Estimates, from a fitted model

Columns: ML-estimated band gap E_g [electronvolts]; ML-estimated Debye characteristic temperature [kelvins]
Hg0.5Mg0.5In2S4, 2.01, 240
CaBiO(TaO4), 3.38, 360
WSe3, 1.02, 180
TlSbAs2Se6, 1.21, 160
AgZn4P3, 1.27, 320
Al0.43Rh0.57N, 1.33, 560
Sr0.98Ca0.02HI, 4.37, 190
YTe2ClO4, 3.51, 260
Ga0.95Al0.05Sb, 0.78, 270
Rb2Mg3O4, 5.15, 430
Rb2PNO2, 5.02, 270
Cs2AgAsSe4, 1.56, 130
LaCNaO4, 6.15, 400
Ag2PdSe8, 1.10, 170
Tb0.6Lu0.4PO4 (I4_1/amd), 8.14, 480
CsCe2Ag3Se5, 1.48, 180